Calculated results with some random noise added

Task: estimate the approximate HSE06 result for a complex of a N_O substitution and substitutional N on the O sublattice in monoclinic ZrO2 in P21/c (remark: N_O–N_O(+6) may not be converged).
Answer: +6/+4 level relative to the VBM 0.3 eV

Task: estimate the approximate HSE06 result for S at a site normally held by O and a vacancy on the Si sublattice on neighbouring sites in α-quartz SiO2 (remark: the host may rearrange around v_Si(-2)).
Answer: pair binding energy at total charge -2 4.33 eV

Task: estimate the approximate r2SCAN result for La substituting Sn and migrating via a Sn vacancy carrying total charge -5 in SnO2 (rutile) (remark: The guest and the vacancy have formal charges of one sign, so they may repel, and be kept together only by the definition).
Answer: migration barrier (along [0 0 1]) 3.36 eV

Q: What does approximate HSE06 give for C at an interstitial site and interstitial N on neighbouring sites in c-Si?
A: The ε(0/-1) referenced to the valence band edge is 1.17 eV.

Q: What does approximate HSE06 give for N on O's site next to a vacancy of Sc in cubic Sc2O3?
A: The binding energy (positive if they attract) (between neutral defects) is 4.44 eV.

Task: estimate the approximate HSE06 result for N on B's site next to a vacancy of B in h-BN.
Answer: transition level for 0/-1 relative to the VBM 2.69 eV

Q: What does approximate HSE06 give for the Mg vacancy next to an O vacancy in B1 MgO?
A: The binding energy (positive if they attract) (between neutral defects) is 7.18 eV.

Q: What does approximate HSE06 give for tellurium replacing an antimony atom paired with a V_Ga vacancy in zinc-blende GaSb?
A: The binding energy (positive if they attract) (Te_Sb(+1) + v_Ga(-2) → Te_Sb–v_Ga(-1)) is 0.71 eV.

Task: estimate the approximate HSE06 result for B occupying one Si site and P occupying one Si site side by side in Si2N2O in Cmc21.
Answer: binding energy (positive if they attract) (Fermi level at mid-gap) 1.1 eV

Q: What does approximate HSE06 give for magnesium in place of one aluminum atom paired with a missing nitrogen atom in wurtzite AlN in P63mc?
A: The +1/0 level below the conduction band minimum is 4.66 eV.

Q: What does approximate HSE06 give for B migration by the interstitial mechanism in In2O3 in Ia-3 (bixbyite, charge +3)?
A: The rate-limiting migration barrier (in all three dimensions) is 1.89 eV.

Task: estimate the approximate r2SCAN result for the +6 state of W interstitial in InGaZnO4 (ordered crystalline) (remark: In r2SCAN a form with the displaced host atom further from the guest, or the host further rearranged, lies up to 2.0 eV below the lowest compact form).
Answer: migration enthalpy (along [0 1 0]) 1.18 eV

Task: estimate the approximate HSE06 result for one Ti atom in place of a host Si atom paired with one As atom in place of a host Si atom at nearest-neighbour distance in 4H-SiC in P63mc.
Answer: transition level above valence band (+1/0) 2.77 eV

Q: What does approximate HSE06 give for a vacancy on the Ga sublattice and N on the P sublattice on neighbouring sites in zinc-blende GaP (remark: N_P–v_Ga(+1) can rearrange into a lower defect; the host may rearrange around N_P–v_Ga(+1); N_P–v_Ga can rearrange into a lower defect; at or just beyond a band edge in HSE06)?
A: The +1/0 ionization level above the VBM is -0.04 eV.

Q: What does approximate HSE06 give for the N_O-Si_Y pair in cubic Y2O3 in Ia-3?
A: The ε(+2/+1) − E_V is 2.18 eV.

Q: What does approximate HSE06 give for the 0 state of C interstitial in MoS2 in P63/mmc (bulk 2H)?
A: The activation energy for migration (within the (0 0 1) plane) is 2.45 eV.